Estimates for ideal, clean interfaces

[ML-predicted r2SCAN+rVV10] Pnma NaMgF3(010) on Cmc21 Bi2GeO5(100): ideal work of separation = 1.2 J/m2
[ML-predicted r2SCAN+rVV10] P-1 HfZrO4(001) [baddeleyite (001)] on I4/mmm Na2HgO2(001): ideal work of separation = 0.7 J/m2
[ML-predicted r2SCAN+rVV10] ZrSi (010) [Cmcm] on top of Mg (10-10) [P63/mmc]: ideal work of separation = 1.9 J/m2
[ML-predicted r2SCAN+rVV10] BaCu2Se2 (001) [Pnma] on top of GaF3 (0001) [R-3c]: ideal work of separation = 1.2 J/m2
[ML-predicted r2SCAN+rVV10] SrAgP (10-12) [P63/mmc] on top of RbLaO2 (0001) [R-3m]: ideal work of separation = 0.2 J/m2
[ML-predicted r2SCAN+rVV10] Pm (0001) [P63/mmc] on top of Al (111) [Fm-3m]: ideal work of separation = 2.5 J/m2
[ML-predicted r2SCAN+rVV10] LiBr (100) [Fm-3m] on top of La2Sn2O7 (100) [Fd-3m]: ideal work of separation = 0.6 J/m2
[ML-predicted r2SCAN+rVV10] Bi2O2Te (101) [I4/mmm] on top of La4O4Se3 (100) [Amm2]: ideal work of separation = 0.7 J/m2
[ML-predicted r2SCAN+rVV10] Ni3C (11-23) [R-3c] on top of VNi3 (001) [I4/mmm]: ideal work of separation = 5.5 J/m2
[ML-predicted r2SCAN+rVV10] TiSe2 (0001) [P-3m1] on top of FePt (101) [P4/mmm]: ideal work of separation = 1 J/m2
[ML-predicted r2SCAN+rVV10] TaRu (101) [P4/mmm] on top of WC (10-10) [P-6m2]: ideal work of separation = 5.2 J/m2
[ML-predicted r2SCAN+rVV10] TaAs2 (10-1) [C2/m] on top of BaAu2O4 (112) [I41/a] (remark: this method failed a lab check: work of separation): ideal work of separation = 2.7 J/m2
[ML-predicted r2SCAN+rVV10] Ru (0001) [P63/mmc] on top of Ba2Bi2O5 (011) [P21/c] (remark: this method failed a lab check: work of separation): ideal work of separation = 1.3 J/m2
[ML-predicted r2SCAN+rVV10] CaTi2O4 (010) [Cmcm] on top of NiB (010) [Cmcm]: ideal work of separation = 2.2 J/m2
[ML-predicted r2SCAN+rVV10] Sb2Te (0001) [P-3m1] on top of TiB (001) [Pnma]: ideal work of separation = 2 J/m2
[ML-predicted r2SCAN+rVV10] Pd7Se2 (001) [P21/c] on top of Ti2GaN (0001) [P63/mmc]: ideal work of separation = 4.3 J/m2
[ML-predicted r2SCAN+rVV10] Cmcm ScSi(111) on Pm-3m Cu3Au(100): ideal work of separation = 3 J/m2
[ML-predicted r2SCAN+rVV10] Fm-3m Ag(111) on P63mc Ru7B3(10-10): ideal work of separation = 2.8 J/m2
[ML-predicted r2SCAN+rVV10] HfTe2 (0001) [P-3m1] on top of YPt2 (110) [Fd-3m]: ideal work of separation = 1.1 J/m2
[ML-predicted r2SCAN+rVV10] Ru (0001) [P63/mmc] on top of SiO2 (001) [I-42d] (remark: this method failed a lab check: work of separation): ideal work of separation = 1.8 J/m2
[ML-predicted r2SCAN+rVV10] KBr (110) covered by Sr (001) (remark: this method failed a lab check: a work of adhesion's change between two substrates): ideal work of separation = 0.3 J/m2
[ML-predicted r2SCAN+rVV10] FeNi3 (100) [Pm-3m] on top of Ba2ZnBi2 (010) [Ibam] (remark: this method failed a lab check: work of separation): ideal work of separation = 1.7 J/m2
[ML-predicted r2SCAN+rVV10] Fm-3m ThN(100) on R-3c AlF3(01-12) (remark: this method failed a lab check: work of separation): ideal work of separation = 1 J/m2
[ML-predicted r2SCAN+rVV10] Ta3AlC2 (0001) [P63/mmc] on top of ErSb (100) [Fm-3m]: ideal work of separation = 2.6 J/m2